BaSrH2Cl2 (space group P-4) | ML-DFT (r2SCAN) | conduction-band effective mass: 0.64 m0
BiGaO5C (space group Pnma) | ML-DFT (r2SCAN) | conduction-band effective mass: 1.21 m0
MoSc2O6 (space group P-31m) | ML-DFT (r2SCAN) | conduction-band effective mass: 1.72 m0
LaKCl4 (space group P2/m) | ML-r2SCAN+rVV10 | conduction-band effective mass: 9.3 m0
calcium hexafluoroplatinate (space group R-3m) | ML-r2SCAN+U | conduction-band effective mass: 2.13 m0
Ni3Na2O4 (space group I4mm) | ML-DFT (r2SCAN) | conduction-band effective mass: 1.82 m0
ordered Na0.5Li0.5VAsO5 (space group P-1) | ML-r2SCAN+U | conduction-band effective mass: 5.8 m0
NiBe4Se5 (space group P1) | ML-DFT (r2SCAN) | conduction-band effective mass: 2.8 m0